Learned estimates of DFT results for materials that may not exist.

ML-r2SCAN gives amorphous SiO2/HfO2 with a mixed-oxide dipole layer (50% Sc, 50% P) (remark: a learned potential made the glass; this method failed a lab check; the HfO2 is largely crystalline) a threshold voltage shift ΔV_th of -0.272 V.
ML-r2SCAN gives a pair of In_Cd and Cd_In antisite defects in AgCd2In13Lu5Zn (#81) (charge: 0) a formation energy of a close antisite pair of 0.04 eV.